## La2RbIr4Sb3 (space group P-4m2)
ML-r²SCAN results
optical absorption per unit volume of a small spherical particle in water between 700 and 1350 nm: 5.77 μm²/μm³